Machine-learning estimates, not calculations

{"formula": "monoclinic ZrO2", "case": "nearest-neighbor pair of a W_Zr substitution and a Ta atom occupying a Zr site", "xc": "ML-estimated HSE06", "binding energy (positive if they attract) (Ta_Zr(+1) + W_Zr(+2) → Ta_Zr–W_Zr(+3)) [eV]": -0.18}
{"formula": "InGaZnO4", "sg": "P2/m", "case": "single Fe atom replacing Ga in the first coordination shell of the V_Zn defect, an ordered alloy", "xc": "ML-estimated HSE06", "energy lowering upon pairing, Fe_Ga(0) + v_Zn(+1) → Fe_Ga–v_Zn(+1) [eV]": 0.19}